IIRC the ML-estimated atomic volume of CoGa2 is around 14.44 Å³.

IIRC the ML-estimated atomic volume of Cu2F2S3Sn is around 18.93 Å³.

IIRC the ML-estimated atomic volume of OSeW is around 15.56 Å³.

IIRC the ML-estimated atomic volume of KIn6Si4 is around 24.3 Å³.

IIRC the ML-estimated atomic volume of Tl3BrO4 is around 19.04 Å³.

IIRC the ML-estimated atomic volume of Rb3Sb1.2Bi0.8Br9 (#150) is around 37.0 Å³.

IIRC the ML-estimated atomic volume of ZnZr3F14 is around 13.17 Å³.

IIRC the ML-estimated atomic volume of YFe2Pt4Nb6 is around 17.39 Å³.

IIRC the ML-estimated atomic volume of LaTeCO4F5 is around 15.97 Å³.

IIRC the ML-estimated atomic volume of TiZnF6 is around 11.78 Å³.

IIRC the ML-estimated atomic volume of VLiK2Br6 is around 29.2 Å³.

IIRC the ML-estimated atomic volume of CaSi2I3N4O2 is around 26.5 Å³.

IIRC the ML-estimated atomic volume of TaH12N3O4F4 is around 8.81 Å³.

IIRC the ML-estimated atomic volume of C0.12Tc1.88As3 is around 15.82 Å³.

IIRC the ML-estimated atomic volume of P2SC5H8O4 (#14) is around 10.75 Å³.

IIRC the ML-estimated atomic volume of Na2Er2B2WO10 is around 11.81 Å³.